Machine-learning estimates, not calculations

monoclinic hafnium oxide (P2_1/c), B-Sc pair (B(Hf)–Sc(Hf)); ML-DFT-HSE06; binding energy (positive if they attract) (B_Hf(-2) + Sc_Hf(-1) → B_Hf–Sc_Hf(-3)): -0.19 eV
4H-silicon carbide, B-Mg pair (B(C)–Mg(Si)); estimated DFT-HSE06; binding energy (positive if they attract) (Fermi level at the conduction band's bottom): -1.76 eV
alpha-Al2O3 (R-3c), Be on Al's site next to F on O's site; ML-predicted DFT-HSE06; binding energy (positive if they attract) (Be_Al(+1) + F_O(+1) → Be_Al–F_O(+2)): 0.06 eV
monoclinic ZrO2 (P21/c), Ca on Zr's site next to Mg on Zr's site; estimated DFT-HSE06 (remark: shallow levels aren't counted); transition level above valence band (-2/-4): 2.05 eV